crystal; space group; method; direct absorption coefficient at 589 nm [per μm]
Ca₂GeS₄; No. 70; ML-r2SCAN+rVV10 shifted to the HSE06 gap; 0
Cs₅LaMo₄O₁₆; No. 15; ML-r2SCAN shifted to the HSE06 gap + SOC; 0
C₁₀H₁₂Ge₂O₂S; No. 115; ML-r2SCAN+rVV10 shifted to the HSE06 gap; 0
Sr3Mn2O7; I4/mmm; ML-r2SCAN+U+rVV10 shifted to the HSE06 gap; 0
Na₃ICl₂; No. 164; ML-r2SCAN shifted to the HSE06 gap + SOC; 0
CN; No. 187; ML-r2SCAN+rVV10 shifted to the HSE06 gap; 0
Sr₃₅GeS₁₀O₂₈; No. 139; ML-r2SCAN+rVV10 shifted to the HSE06 gap; 0
NaCoMgH₆; No. 149; ML-r2SCAN shifted to the HSE06 gap; 0
Ni₃PtO₄; No. 13; ML-r2SCAN shifted to the HSE06 gap; 1
Ta₂BeZnH₁₄; No. 53; ML-r2SCAN shifted to the HSE06 gap; 0
Tl₃NaCdCl₆; No. 167; ML-r2SCAN+U+rVV10 shifted to the HSE06 gap; 0
LiCa₂OP; No. 123; ML-r2SCAN shifted to the HSE06 gap; 3